This document contains no calculations or measurements, only machine-learned estimates of what each named method would give. Some random noise has been added.

We consider the Ag(001)/Mo₂N(001) (anti-anatase structure) junction incorporating 5.5 atoms of nitrogen per square nanometre (remark: this method has passed no lab check, and failed one on pairs that react), for which the estimated r2SCAN+rVV10 impurity-modified work of separation is 0.4 J/m^2.
The predicted separation energy per unit area (after relaxation, impurity kept on the side that minimizes the energy) for an overlayer of Pt(001) on SiO₂(111) (α-cristobalite structure) with 1.9 fluorine atoms per square nanometre at the buried interface (remark: not checked against measurements), using estimated r2SCAN, is about 0.4 J/m^2.
The estimated r2SCAN value of the relaxed work of separation (impurity left on the energetically preferred surface) for Ta₂C(011̄1) (anti-CdI2 structure) covered first with carbon at a coverage of 1.44 ML and then with Sr(111) (remark: not checked against measurements) is 2.07 J/m^2.
In estimated r2SCAN+rVV10, the relaxed separation work (lower of the values for leaving the impurity on the film or on the substrate) associated with B-terminated HfB₂(0001) (aluminium diboride structure) covered first with 1.2e15 chlorine atoms per square centimetre and then with Ru(0001) (remark: this method has passed no lab check, and failed one on pairs that react) is 1.13 J/m^2.
As for a layer of Ni(111) on a substrate of Al₂O₃(100) (β-gallia structure) with chlorine at a coverage of 1/2 ML sandwiched between them (remark: not checked against measurements), the film-substrate work of separation (including relaxation, with the impurity remaining on the surface where it is more stable) with estimated r2SCAN comes out at 0.1 J/m^2.
The estimated r2SCAN+rVV10 relaxed separation work for an overlayer of Mo(110) on La₂O₃(0001) (A-type sesquioxide structure) with 2.8 atoms of hydrogen per square nanometre at the buried interface (remark: this method failed a lab check: a work of adhesion's change between two substrates) is 1.5 J/m^2.
In estimated r2SCAN, the relaxed separation energy per unit area associated with Sn(100) in contact with YF₃(001) (β-YF3 structure) across an interface containing a sheet density of 9.2e14 chlorine atoms per cm² (remark: not checked against measurements) is 0.5 J/m^2.
Question: For Sb(0001) on B-terminated ScB₂(112̄1) (aluminium diboride structure) with a sheet density of 1.9e14 nitrogen atoms per cm² between them (remark: this method has passed no lab check, and failed one on pairs that react), what is the relaxed work of separation (impurity left on the energetically preferred surface) in estimated r2SCAN+rVV10? Answer: about 1.1 J/m^2.
